Rough figures, taken from calculations and perturbed at random.

Using approximate r2SCAN, we find that the segregation energy at the deepest site for boron in iridium at 650 K is -1.54 eV.
For sodium in iridium at 700 K, the segregation energy at the deepest site expected from approximate r2SCAN is about -1.14 eV.
Approximate r2SCAN predicts the segregation energy at the deepest site for Si in Ru at 400 K to be -0.95 eV.
Note on thallium in gold at 450 K: segregation energy at the deepest site with approximate r2SCAN is about -0.5 eV.
When Ti in Ni at 900 K is treated with approximate r2SCAN, the segregation energy at the deepest site is -0.61 eV.
The table lists the approximate r2SCAN segregation energy at the deepest site for phosphorus in molybdenum at 600 K as about -2.99 eV.
For silicon in platinum at 450 K, the approximate r2SCAN segregation energy at the deepest site is -1.6 eV.
For the segregation energy at the deepest site of Os in Ag at 450 K, approximate r2SCAN yields about 0.29 eV.
System: antimony in nickel at 600 K; functional: approximate r2SCAN; segregation energy at the deepest site: -1.11 eV.
The approximate r2SCAN number for the segregation energy at the deepest site of hafnium in gold at 850 K is about -0.3 eV.
For a system consisting of oxygen in tungsten at 700 K, the approximate r2SCAN segregation energy at the deepest site is about -3.78 eV.
